| compound | theory | remark | work of separation [J/m²] |
|---|---|---|---|
| I41/amd Sn(110) on R-3m RbLuS2(10-14) | ML-r2SCAN+rVV10 | this method failed a lab check | 0.46 |